Surrogate-model predictions

pyrite-type PtAs2(110) deposited on cubic MgAl2O4(110) | estimated r2SCAN+rVV10 | interface separation energy 1.1 J/m^2
P42/mnm RuO2(100) on P63mc BeO(11-20) | estimated r2SCAN+rVV10 (remark: this method failed a lab check: work of separation) | interface separation energy 0.4 J/m^2
CuAu(101)/MoSi2(110) (molybdenum disilicide structure) | estimated r2SCAN+rVV10 (remark: this method has passed no lab check, and failed one on pairs that react) | work of interfacial separation per unit area 2.9 J/m^2
I4/mcm Mo5Si3(110) on P4/mmm FePd(001) | estimated r2SCAN+rVV10 | interface separation energy 5.1 J/m^2
tetragonal CuAu(001) deposited on orthorhombic BiInO3(100) | estimated r2SCAN+rVV10 (remark: this method failed a lab check: work of separation) | interface separation energy 1.7 J/m^2
Fm-3m Cu(110) on I41/a SrWO4(001) | estimated r2SCAN+rVV10 (remark: this method failed a lab check: work of separation) | interface separation energy 0.7 J/m^2
Fm-3m Pt(100) on Cmcm ScGe2(010) | estimated r2SCAN+rVV10 | interface separation energy 4.8 J/m^2
cubic PbTe(110) deposited on cubic KCl(110) | estimated r2SCAN+rVV10 | interface separation energy 0.5 J/m^2
cubic LaB6(111) deposited on trigonal Ti2O(0001) | estimated r2SCAN+rVV10 | interface separation energy 4 J/m^2
Fm-3m Ir(111) on P63/mmc ZrNi3(10-11) | estimated r2SCAN+rVV10 | interface separation energy 4.8 J/m^2
TiSi2(001) [Fddd] deposited on hexagonal Co(0001) | estimated r2SCAN+rVV10 | interface separation energy 4.3 J/m^2
orthorhombic W2C(010) deposited on hexagonal Pt2Ge(10-10) | estimated r2SCAN+rVV10 | interface separation energy 4 J/m^2